The (010) surface plane of Rb2WCl2F4 (space group C2/m) was studied in ML-r²SCAN+U, where its tensile surface stress averaged over directions equals -0.06 N/m. Within ML-r2SCAN meta-GGA, Ta2Ti3Ru15 (space group Pmm2) is found to have a magnetic moment of 0.000 μB/atom. Within ML-r2SCAN meta-GGA, NiGaZr (space group F-43m) is found to have an elastic constant (C11) of 218 GPa. C6H18I4N2Pb (space group P21/c) was studied in ML-r²SCAN+rVV10 shifted to the HSE06 gap, where its Abbe number equals 9.7.